Rough figures, taken from calculations and perturbed at random

approximate HSE06 gives the (N_O + Mg_Sc) complex in cubic O3Sc2 [Ia-3, cubic] a double donor level (+1/+2) above Ev of 2.41 eV.
approximate HSE06 gives the (V_Si + N_C) complex in 4H-CSi (remark: N_C–v_Si can rearrange into a lower defect) a double acceptor level (-2/-1) above Ev of 2.42 eV.
approximate HSE06 gives the (Zr_Hf + Ba_Hf) complex in monoclinic HfO2 a binding energy Eb (> 0 is attractive) for Ba_Hf′′ + Zr_Hf^× → (Ba_Hf–Zr_Hf)′′ of 0.4 eV.
approximate HSE06 gives Ca_i migration in β-N4Si3 (2+ charge state) a migration energy along [0 0 1] of 0.19 eV.
approximate r2SCAN predicts that N_i migration in corundum Al2O3 (3- charge state) has a 3D migration barrier of 2.91 eV.
approximate HSE06 gives In_i migration in anatase O2Ti (3+ charge state) a 3D migration barrier of 0.78 eV.
approximate HSE06 predicts that the (H_i + Cd_In) complex in zinc blende InP [F-43m, cubic] has a binding energy Eb (> 0 is attractive) for neutral pair from neutral constituents of 2.3 eV.
approximate HSE06 predicts that the (Mg_Cu + Cl_O) complex in cuprite Cu2O (remark: Cl_O–Mg_Cu(0) can rearrange into a lower defect; Cl_O–Mg_Cu can rearrange into a lower defect) has an acceptor level (-1/0) below Ec of 0.61 eV.
approximate HSE06 predicts that the (Li_Al + Hf_Al) complex in 2H-AlN has a binding energy Eb (> 0 is attractive) for neutral pair from neutral constituents of 4.82 eV.
approximate HSE06 predicts that the (V_Zn + Cu_Zn) complex in zincite (OZn) has an acceptor level (-1/0) above Ev of 0.49 eV.
approximate HSE06 gives N on O's site next to Sr on La's site in hexagonal La2O3 [P-3m1] (remark: N_O(+4) may not be converged) a binding energy Eb (> 0 is attractive) for N_O^•••• + Sr_La′ → (N_O–Sr_La)^••• of 1.11 eV.
approximate HSE06 gives the (V_Hf + Ta_Hf) complex in HfO4Zr [Pc, monoclinic] (an ordered alloy) (remark: v_Hf can rearrange into a lower defect) a binding energy Eb (> 0 is attractive) for Ta_Hf^• + V_Hf′′′′ → (Ta_Hf–V_Hf)′′′ of 0.63 eV.